Estimates, from a fitted model

For each compound: ML-estimated band gap [eV]; ML-estimated high-frequency dielectric constant
CrNI: 1.18 8.4
Gd15B8N25: 2.99 6.2
BaAlC2F4: 5.57 2.48
Br2H6HfO10: 4.99 2.94
SbPPb2O7 (space group P2_1/c): 3.38 4.01
IrAg2O3: 0.59 10.4
Zn0.13Mn2.87O4: 2.22 5.2
Ti2KCl7: 2.52 3.10
GaSb0.9As0.1: 0.65 14.3
Ca4Zn5Sb4As2: 0.35 12.5
ZnSe0.9S0.1: 2.65 5.9
RuYSe3 (space group Pnma): 0.38 12.9
Cu3Sb0.24Sn0.76S4 (space group I-42m): 0.96 9.0
Ni0.95Nb0.05O: 3.66 5.3
SeO (selenium monoxide): 3.07 4.50
Dy3InS6: 2.07 6.7